Machine-learning estimates:

ML-r2SCAN gives ZrNb₃ [Cmmm, No. 65] a resistivity–mean free path product along the worst axis of 7.7 ×10⁻¹⁶ Ω m².